Estimates, from a fitted model

Columns: ML-estimated c-axis lattice constant [Å]; ML-estimated melting point [kelvins]; ML-estimated Debye temperature [K]
P4/m Yb7Ge12AlRh4: 4.510 1406 266
P-62m Co$_{6}$Si$_{2}$B: 3.951 1490 475
P6$_{3}$/mmc Ge$_{0.98}$Sb$_{0.02}$Te: 11.25 859 218
P-62m MnFe$_{6}$S$_{2}$: 4.418 1342 352
P-3m1 EuMg$_{2}$Se$_{2}$: 9.19 1630 257
P4/mbm HoSe2C2: 7.31 1307 209
R-3c Sr3InGaS6: 13.18 1419 259
R-3 O$_{6}$H$_{4}$I$_{5}$Mo$_{2}$S$_{4}$: 10.05 530 157
P-3m1 Ba2Ca3Ta4O15: 12.38 1987 389
P6$_{3}$/m La$_{9}$Bi$_{16}$F$_{3}$: 6.32 1366 164
I4$_{1}$/amd HoV$_{2}$BO$_{8}$: 6.02 1690 469
I4/mcm Ni$_{5}$B$_{2}$P: 8.39 1438 438
P312 ErAlWO$_{6}$: 6.06 1883 482
R-3m Sr0.2Ba0.8MnC2O6: 22.10 1287 383
R-3m CdCrO$_{2}$: 12.87 1845 386
P6/mmm GdNi$_{4.2}$Cu$_{0.8}$: 5.27 1622 352
P6/mmm EuAl$_{9}$Fe$_{2}$: 4.185 1452 444
P4/nmm AgPbBr$_{0.18}$Cl$_{0.82}$O: 11.17 911 149
P3 CaSi$_{4}$O$_{9}$: 9.30 1606 680
P42/m Ca(GaH4)2: 6.39 460 328
I4/m Ba$_{5}$Nd$_{8}$Be$_{4}$O$_{21}$: 8.99 1987 391
P6/mmm KBi$_{4}$BrO$_{6}$: 7.33 1153 196
I4/mcm RbGa2Au4: 9.04 904 151
R-3m KSmSe1.6Te0.4: 29.09 1637 216